Output of a DFT surrogate for possibly hypothetical materials.

According to ML-r2SCAN+rVV10 with HSE06 band edges, the single-layer ZrS2/Rh(110) interface (remark: this method failed a lab check) has a φ_Bn of 0.7 eV.